Calculated results with some random noise added

At the approximate HSE06 level, a complex of Sr on the Hf site and a H_i interstitial in m-HfO2 (remark: the host may rearrange around Sr_Hf(0)) shows a binding energy (positive if they attract) (between neutral defects) of 5.09 eV.

According to approximate HSE06, the Mg_B-V_N complex in bulk hexagonal BN has a binding energy (positive if they attract) (Mg_B(-1) + v_N(+1) → Mg_B–v_N(0)) of 4.53 eV.

According to approximate HSE06, the Be_Ga-S_N pair in wurtzite GaN in P63mc has an energy lowering upon pairing, Be_Ga(-1) + S_N(+1) → Be_Ga–S_N(0) of 1.56 eV.

At the approximate HSE06 level, the Ga_Ge-Li_i pair in diamond-cubic Ge in Fd-3m shows a Fermi-level-dependent binding energy at mid-gap of 0.5 eV.

At the approximate HSE06 level, P on Ge's site next to a vacancy of Ge in zinc-blende SiGe (an ordered alloy) (remark: P_Ge–v_Ge(0) can rearrange into a lower defect; P_Ge–v_Ge can rearrange into a lower defect; v_Ge(-1) can rearrange into a lower defect) shows a fixed-charge binding energy for P_Ge(+1) + v_Ge(-1) → P_Ge–v_Ge(0) of 0.48 eV.

According to approximate HSE06, a P-for-C substitution neighboring a vanadium-for-Si substitution in 4H-silicon carbide in P6₃mc, No. 186 has a binding energy E_b (positive means attraction) for P_C• + vanadium_Si× -> (P_C-vanadium_Si)• of 0.39 eV.

At the approximate HSE06 level, the As_Si-V_Si pair in low quartz (SiO2) (remark: As_Si–v_Si(+1) may not be converged) shows a pair binding energy at total charge +1 of 0.67 eV.

At the approximate HSE06 level, a Mg atom occupying a Ga site next to N replacing an O atom in β-Ga2O3 shows a complex binding energy with E_F at the host's own trapped hole's level of 0.97 eV.

At the approximate HSE06 level, La on Zr's site next to N on O's site in zircon (ZrSiO4) shows a stabilization energy of the pair in La_Zr(-1) + N_O(+1) → La_Zr–N_O(0) of 0.36 eV.

At the approximate HSE06 level, a vacancy of Sr next to interstitial H in tetragonal SrTiO3 in I4/mcm (remark: sensitive to the host's soft mode; the perfect host can distort, which the reference lacks; the host may rearrange around v_Sr–H_i(+1); the host may rearrange around v_Sr(0)) shows a complex binding energy, v_Sr(0) + H_i(+1) → v_Sr–H_i(+1) of 1.35 eV.

At the approximate HSE06 level, a single O vacancy next to a single Ti atom replacing Zr in monoclinic ZrO2 in P21/c shows a reaction energy gain for Ti_Zr(0) + v_O(+2) → Ti_Zr–v_O(+2) of 0.56 eV.

According to approximate HSE06, a nearest-neighbor pair of a Nb atom occupying a Sn site and an Al_Sn substitution in rutile SnO2 in P42/mnm has a binding energy for Al_Sn(-1) + Nb_Sn(+1) → Al_Sn–Nb_Sn(0) of 0.67 eV.

According to approximate HSE06, the 1NN complex of one Sn atom in place of a host C atom with the Si_C substitutional defect in C in Fd-3m has a binding energy with pair and constituents neutral of -3.29 eV.

According to approximate HSE06, a complex of silicon replacing an aluminum atom and the aluminum vacancy in wurtzite AlN (remark: v_Al can rearrange into a lower defect) has a fixed-charge binding energy (q = +2) of -0.56 eV.

According to approximate HSE06, the Si_Hf-V_Zr pair in HfZrO4 in Pc (an ordered alloy) (remark: the host may rearrange around Si_Hf–v_Zr(-1); Si_Hf–v_Zr can rearrange into a lower defect; the host may rearrange around v_Zr(-1); v_Zr can rearrange into a lower defect) has a binding energy (positive if they attract) (Si_Hf(0) + v_Zr(-1) → Si_Hf–v_Zr(-1)) of 0.94 eV.

According to approximate HSE06, As on the Si site paired with interstitial N in diamond cubic Si in Fd-3m has a binding energy (positive if they attract) (Fermi level at mid-gap) of 0.44 eV.

At the approximate HSE06 level, the Al-on-In substitution in the first coordination shell of an extra H atom between lattice sites in bixbyite In2O3 shows a E_B (neutral) of 0.24 eV.

At the approximate HSE06 level, a nearest-neighbor pair of lanthanum on the hafnium site and aluminum at a silicon site in HfSiO4 in I41/amd (remark: Al_Si–La_Hf can rearrange into a lower defect) shows a binding energy (positive if they attract) (Al_Si(0) + La_Hf(+1) → Al_Si–La_Hf(+1)) of -0.43 eV.